Estimated by a model fitted to DFT

Within surrogate HSE06, B on N's site next to P on N's site in h-BN (P63/mmc) is found to have a binding energy (positive if they attract) (B_N(0) + P_N(0) → B_N–P_N(0)) of 0.9 eV.
The Na(Ge)–Na(Ge) center in diamond-cubic Ge was studied in surrogate HSE06 (remark: shallow levels aren't counted), where its transition level above valence band (0/-1) equals 0.28 eV.
The N(i)–Li(i) center in zinc-blende SiGe (an ordered alloy) was studied in ML-HSE06, where its binding energy (positive if they attract) (Fermi level at the valence band's top) equals 0.29 eV.
Nb on Ga's site next to Se on As's site in zinc-blende GaAs (F-43m) was studied in estimated HSE06, where its binding energy (positive if they attract) (between neutral defects) equals 0.34 eV.
Within ML-predicted HSE06, Br on C's site next to Se on C's site in C (Fd-3m) is found to have a binding energy (positive if they attract) (between neutral defects) of 3.01 eV.
Within ML-predicted HSE06, F on O's site next to Te on O's site in alpha-Al2O3 (R-3c) is found to have a binding energy (positive if they attract) (F_O(+1) + Te_O(0) → F_O–Te_O(+1)) of 0.47 eV.
Ge hopping between interstitial positions in zinc sulfide ZnS (F-43m, No. 216) (zinc-blende, q=0) was studied in surrogate HSE06, where its migration barrier equals 0.84 eV.
Ni on Al's site next to interstitial C in zinc-blende AlAs (F-43m) was studied in ML-estimated HSE06 (remark: shallow levels aren't counted), where its transition level above valence band (0/-1) equals 0.91 eV.
The Ru–vacancy pair moving on the N sublattice in titanium nitride TiN (Fm-3m, No. 225) (rock-salt) was studied in ML-predicted r2SCAN, where its migration barrier equals 4.37 eV.
The Li(i)–Sn(Ga) center in wurtzite GaN was studied in estimated HSE06 (remark: shallow levels aren't counted), where its transition level above valence band (+2/0) equals 3.04 eV.
Within estimated r2SCAN, the Mo–vacancy pair moving on the Si sublattice in SiC (F-43m, No. 216) (3C, q=-1) is found to have a migration barrier of 4.09 eV.
Fe on Hf's site next to La on Zr's site in HfZrO4 (Pc) (an ordered alloy) was studied in surrogate HSE06 (remark: shallow levels aren't counted), where its transition level above valence band (+1/0) equals 0.75 eV.